Output of a DFT surrogate for known or invented materials (not simulated directly).

Calculations on Zr₄₈AlCu₇SnGe₇ (P4mm) with ML-r2SCAN yield an enthalpy of formation of -0.28 eV/atom.
With ML-r2SCAN, we obtain for K₃RbV₄O₈F₈ (P2₁/c) an enthalpy of formation of -2.88 eV/atom.